Compound, Symmetry, Method, Longitudinal e_max [C m⁻²]
Sr₅OS₄, I4, ML-r²SCAN+rVV10 and r²SCAN, 0.40